Properties predicted by machine learning for real and hypothetical materials:

[ML-r²SCAN+rVV10] amorphous (TiO₂)₀.₇₁₉(Nb₂O₅)₀.₁₉₈(SiO₂)₀.₀₈₄ (remark: a learned potential made the glass): formation energy = -3.10 eV/atom
[ML-r²SCAN+rVV10] amorphous As oxynitride with 20% N (remark: a learned potential made the glass): formation energy = -1.27 eV/atom
[ML-r²SCAN] amorphous Ni₆₄Zr₃₆ (at.%) (remark: a learned potential made the glass): formation energy = -0.33 eV/atom
[ML-r²SCAN+rVV10] amorphous (HfO₂)₀.₆₃₉(Al₂O₃)₀.₂₇₉(La₂O₃)₀.₀₈₂ (remark: a learned potential made the glass): formation energy = -3.55 eV/atom
[ML-r²SCAN] amorphous W₉₀Al₄Nb₂B₄ (at.%) (remark: a learned potential made the glass): formation energy = 0.35 eV/atom
[ML-r²SCAN+rVV10] amorphous Y₀.₅₉Si₀.₂₈Zr₀.₁₃O₀.₇₈₃N₀.₆₁₅ (remark: a learned potential made the glass): formation energy = -2.71 eV/atom
[ML-r²SCAN+rVV10] amorphous Si₇₂C₂₅H₃ (2.205 g/cc) (remark: a learned potential made the glass): formation energy = 0.32 eV/atom
[ML-r²SCAN] amorphous Ni₅₀Ti₃₆W₁₄ (at.%) (remark: a learned potential made the glass): formation energy = -0.15 eV/atom
[ML-r²SCAN+rVV10] amorphous Ge26Sb10Te64 (remark: a learned potential made the glass): formation energy = 0.05 eV/atom
[ML-r²SCAN+rVV10] amorphous (Al₂O₃)₀.₂₂(ZrO₂)₀.₃₉(HfO₂)₀.₃₉ (remark: a learned potential made the glass): formation energy = -3.54 eV/atom
[ML-r²SCAN+rVV10] amorphous (ZrO₂)₀.₈₃(La₂O₃)₀.₁₇ (remark: a learned potential made the glass): formation energy = -3.71 eV/atom
[ML-r²SCAN+rVV10] amorphous (TeO₂)₀.₇₂₇(La₂O₃)₀.₁₃₆(ZrO₂)₀.₁₃₆ (remark: a learned potential made the glass): formation energy = -2.02 eV/atom
[ML-r²SCAN+rVV10] amorphous (B₂O₃)₀.₇₂₄(HfO₂)₀.₂₀₇(SiO₂)₀.₀₆₉ (remark: a learned potential made the glass): formation energy = -2.72 eV/atom
[ML-r²SCAN+rVV10] amorphous Bi₂O₃ (remark: a learned potential made the glass): formation energy = -1.26 eV/atom
[ML-r²SCAN] amorphous Co35P31Fe20Ta14 (remark: a learned potential made the glass): formation energy = -0.30 eV/atom
[ML-r²SCAN] amorphous Mo54Co46 (remark: a learned potential made the glass): formation energy = 0.28 eV/atom
[ML-r²SCAN+rVV10] amorphous (Al₂O₃)₀.₂₃₉(ZnO)₀.₄₆₅(SnO₂)₀.₂₄₅(Ga₂O₃)₀.₀₅₂ (remark: a learned potential made the glass): formation energy = -2.27 eV/atom
[ML-r²SCAN] amorphous Co46Al29Ni25 (remark: a learned potential made the glass): formation energy = -0.17 eV/atom
[ML-r²SCAN+rVV10] amorphous Si₀.₅₃B₀.₁₈Ge₀.₁₅In₀.₁₄O₁.₃₃₈N₀.₃₃₅ (remark: a learned potential made the glass): formation energy = -2.15 eV/atom
[ML-r²SCAN+rVV10] amorphous P40Sn36Si24 oxide (remark: a learned potential made the glass): formation energy = -2.25 eV/atom
[ML-r²SCAN] amorphous Zr₆₇Ta₆W₄N₂₃ (at.%) (remark: a learned potential made the glass): formation energy = -0.66 eV/atom
[ML-r²SCAN+rVV10] amorphous (GeO₂)₀.₄(ZrO₂)₀.₃₁(WO₃)₀.₁₉(ZnO)₀.₁ (remark: a learned potential made the glass): formation energy = -2.39 eV/atom
[ML-r²SCAN+rVV10] amorphous Ta₃₄As₄₃Te₂₃ (at.%) (remark: a learned potential made the glass): formation energy = -0.23 eV/atom
[ML-r²SCAN+rVV10] amorphous Ag₂₇Se₇₃ (at.%) (remark: a learned potential made the glass): formation energy = 0.04 eV/atom
[ML-r²SCAN+rVV10] amorphous (Al₂O₃)₀.₈₂(Sc₂O₃)₀.₁₈ (remark: a learned potential made the glass): formation energy = -3.34 eV/atom
[ML-r²SCAN+rVV10] amorphous (Sc₂O₃)₀.₅₂(La₂O₃)₀.₄₈ (remark: a learned potential made the glass): formation energy = -3.75 eV/atom
[ML-r²SCAN+rVV10] amorphous Al₇₂C₁₇N₁₁ (at.%, 2.484 g/cc) (remark: a learned potential made the glass): formation energy = -0.10 eV/atom
[ML-r²SCAN+rVV10] amorphous (In₂O₃)₀.₁₉₆(ZnO)₀.₃₆₆(WO₃)₀.₃₂₇(P₂O₅)₀.₁₁₁ (remark: a learned potential made the glass): formation energy = -2.07 eV/atom
[ML-r²SCAN] amorphous Ni₇₄Ti₁₉Al₄P₃ (at.%) (remark: a learned potential made the glass): formation energy = -0.29 eV/atom
[ML-r²SCAN] amorphous Zr₈₀Nb₆B₁₄ (at.%) (remark: a learned potential made the glass): formation energy = -0.01 eV/atom
[ML-r²SCAN+rVV10] amorphous (MgO)₀.₇₄₆(La₂O₃)₀.₁₈₃(HfO₂)₀.₀₇₁ (remark: a learned potential made the glass): formation energy = -3.19 eV/atom
[ML-r²SCAN+rVV10] amorphous W54Hf24Ni22 oxide (remark: a learned potential made the glass): formation energy = -2.51 eV/atom